{"compound": "a-Ta–Zn–Al–O (24.5 at.% Ta, 4 at.% Zn, 2.5 at.% Al and 69 at.% O)", "method": "ML-r2SCAN+rVV10", "remark": "a learned potential made the glass", "Young's modulus of elasticity [GPa]": 94}
{"compound": "Mg2(AlO3)F", "space_group": "Pnma", "method": "ML-r²SCAN", "electron effective mass [mₑ]": 0.42}
{"compound": "a-B–Si–Zr–Nb–O (16.6 at.% B, 7.1 at.% Si, 6.7 at.% Zr, 4.9 at.% Nb and 64.7 at.% O)", "method": "ML-r2SCAN with HSE06's shift", "remark": "a learned potential made the glass; this method failed a lab check", "estimated Tauc gap [eV]": 4.79}
{"compound": "BiYO₃–BaTi₀.₂₅Ge₀.₇₅O₃ heterointerface, coherently strained to (001)-oriented KTa₀.₂₅Nb₀.₇₅O₃", "method": "an ML model of a dielectric-dependent hybrid+SOC", "remark": "this method failed a lab check", "barrier height for holes going from BiYO₃ to BaTi₀.₂₅Ge₀.₇₅O₃ [eV]": 1.07}